Source of all values: a machine-learned model estimating the named method's output, not calculations or measurements. Some random noise has been added.

The total binding energy (fully separated minus clustered, neutral charge states throughout) for a cluster of one Te and one Ga substituted next to a vacancy in germanium, according to surrogate HSE06, is 3.5 eV.
For reference, the surrogate HSE06 defect-defect binding energy for the 1NN complex of the Mg_Ge substitutional defect with a single Sr atom replacing Si in SiGe (F-43m) (remark: all defects neutral) is 2.48 eV.
Within surrogate HSE06, the neutral-pair binding energy for TiO2 (I41/amd) with substitutional vanadium on the Ti site sitting right next to the Zn-on-Ti substitution comes to 3.60 eV.
For K2NiF4-type Sr2TiO4(001) covered first with 9.3 atoms/nm² of C and then with Cu(111) (remark: this method failed a lab check: a work of adhesion's change between two substrates), the surrogate r2SCAN+rVV10 impurity-modified work of separation is about 1.0 J/m2.
With the surrogate HSE06 functional, the binding energy (separated minus paired, all defects neutral) for C occupying one Al site with substitutional Be on the Al site as its nearest neighbour in Al2O3 (R-3c) works out to 6.17 eV.
In the surrogate HSE06 description of the vacancy-dopant cluster In2Be2V in germanium, the total binding energy (neutral cluster relative to all its separate neutral parts, positive if bound) is 3.5 eV.
